Estimates from a network trained on simulations (not calculations).

Fm-3m Co2FeSi(100) on I4/mmm SnCl4(001); ML-r2SCAN+rVV10 with HSE06 band edges (remark: this method failed a lab check); electron Schottky barrier: 0.29 eV
amorphous In64Sn19Ge17 oxide; ML-r2SCAN+rVV10 (remark: a learned potential made the glass); mass density ρ$_{m}$: 6.44 g cm⁻³
amorphous Ge$_{32}$Si$_{45}$Te$_{23}$; ML-r2SCAN+rVV10 (remark: a learned potential made the glass); mass density ρ$_{m}$: 4.30 g cm⁻³
Cr3CoP4 (space group Pm), (10-1) surface; ML-r2SCAN; work function Φ: 5.02 eV
Pd$_{2}$Gd (space group Fd$\bar{3}$m); ML-PBEsol; room-temperature resistivity: 28.7 μΩ cm
C$_{13}$H$_{21}$NO$_{3}$ (space group Imm2); ML-r2SCAN+rVV10; CBM effective mass: 6.8 mₑ
Co2Ge3S3 (space group R-3); ML-r2SCAN; average linear thermal expansivity at T = 300 K: 8.5 10⁻⁶/K
SiMo$_{2}$O$_{8}$ (space group P2$_{1}$3), Si_Mo + Mo_Si antisite pair, charge: 0; ML-r2SCAN; site-exchange energy for two neighboring atoms: 2.09 eV
bilayer of HfZrSe$_{4}$; ML-r2SCAN+rVV10 (remark: this method failed a lab check); work of separation: 0.285 J m⁻²
film of Al$_{0.6}$B$_{0.4}$O$_{1.5}$ on GaSb; ML-r2SCAN with hybrid band edges (remark: a learned potential made the glass; this method failed a lab check); conduction band offset (Al$_{0.6}$B$_{0.4}$O$_{1.5}$ relative to GaSb): 3.14 eV
PdFeSb$_{6}$ (space group C2/m); ML-r2SCAN+rVV10; estimated VBM–CBM gap: 0.00 eV
Ca2As7I (space group P213), interstitial H; an ML model of the study of a defect (r2SCAN, against HSE06's band edges) (remark: further charges may be stable); defect formation energy (DFE) with E$_{F}$ at the center of the band gap, under defect-favoring growth conditions: 1.50 eV